Estimates from a network trained on simulations for materials that may not exist (not first-principles results).

When a neutral vacancy on the boron sublattice (VB) in TiCrB2 [Amm2] (B-rich regime) is calculated with ML-r2SCAN meta-GGA, the E_f is 3.06 eV.
When a neutral vacancy on the oxygen sublattice (VO) in AlZnBi2NO4 [C2/c] (O-rich regime) is calculated with ML-r2SCAN meta-GGA, the E_f is 3.74 eV.